ML-r2SCAN gives Mg4Ir in C2221 a reflectance (633 nm) of 57.9 %.
ML-r2SCAN predicts that LaIrAu in C2/m, No. 12 has a reflectance (633 nm) of 52.7 %.
ML-r2SCAN predicts that Fe16Co3Ni9Rh4 in R3 has a reflectance (633 nm) of 59.3 %.
ML-r2SCAN predicts that ErNi4Cd in F-43m has a reflectance (633 nm) of 67.9 %.
ML-r2SCAN gives Ti<sub>3</sub>SiC<sub>2</sub> (titanium carbosilicide) in P6<sub>3</sub>/mmc, No. 194 a reflectance (633 nm) of 52.4 %.
ML-r2SCAN gives U8Nb2Al3Ni3 in P-3m1 a reflectance (633 nm) of 63.7 %.
ML-r2SCAN predicts that SrRhInMn in R3m, No. 160 has a reflectance (633 nm) of 51.3 %.
ML-r2SCAN+rVV10 gives NiCoSe<sub>6</sub> in P-1, No. 2 a reflectance (633 nm) of 46.6 %.
ML-r2SCAN gives YFe2Te4 in R-3m a reflectance (633 nm) of 35.1 %.
ML-r2SCAN gives TaPt<sub>3</sub>Rh in C2/m, No. 12 a reflectance (633 nm) of 59.5 %.
ML-r2SCAN+rVV10 gives CaNi<sub>2</sub>Si in P6<sub>3</sub>/mmc, No. 194 a reflectance (633 nm) of 51.2 %.
ML-r2SCAN predicts that Ca2MgSnN in I4/mmm has a reflectance (633 nm) of 26.9 %.
ML-r2SCAN predicts that Y3TaC4 in Cmmm has a reflectance (633 nm) of 42.2 %.
ML-r2SCAN predicts that Sc<sub>2</sub>In<sub>3</sub>Ga<sub>13</sub>Mo in P3m1, No. 156 has a reflectance (633 nm) of 70.9 %.
ML-r2SCAN gives SrTa<sub>2</sub>Fe<sub>3</sub> in P4/mmm, No. 123 a reflectance (633 nm) of 52.6 %.
ML-r2SCAN predicts that Ti<sub>2</sub>PtSi in P4/mmm, No. 123 has a reflectance (633 nm) of 54.8 %.
ML-r2SCAN predicts that Ho<sub>2</sub>CoAl<sub>6</sub> in Pbam, No. 55 has a reflectance (633 nm) of 55.3 %.
ML-r2SCAN gives CaYIn<sub>4</sub>O<sub>8</sub> in R3m, No. 160 a reflectance (633 nm) of 6.7 %.
ML-r2SCAN gives Sc<sub>2</sub>Zn<sub>16</sub>Ge in R3m, No. 160 a reflectance (633 nm) of 59.4 %.
ML-r2SCAN predicts that HfTiMnB5Au4 in P-6 has a reflectance (633 nm) of 53.1 %.
ML-r2SCAN predicts that Sc<sub>3</sub>Ni<sub>2</sub>IrIn<sub>3</sub> in P-62m, No. 189 has a reflectance (633 nm) of 49.4 %.
ML-r2SCAN predicts that Ca2PtAu in Amm2 has a reflectance (633 nm) of 47.4 %.
ML-r2SCAN gives TiNi<sub>7</sub> in P4/mmm, No. 123 a reflectance (633 nm) of 66.0 %.
ML-r2SCAN predicts that Nd<sub>3</sub>Os in Pnma, No. 62 has a reflectance (633 nm) of 54.9 %.